Properties predicted by machine learning (not simulated directly):

ML-r2SCAN run on Ra4Zr3O10 (I4/mmm, #139), at 300 K finished: isotopically pure lattice thermal conductivity = 3 W/m-K
ML-r2SCAN run on Cu2HgO4 (Pbcm, #57), at 300 K finished: isotopically pure lattice thermal conductivity = 7 W/m-K